Surrogate-model predictions

Ba interstitial carrying total charge +2 in SiC [P63mc] (4H) was studied in ML-r2SCAN, where its long-range migration barrier equals 2.34 eV.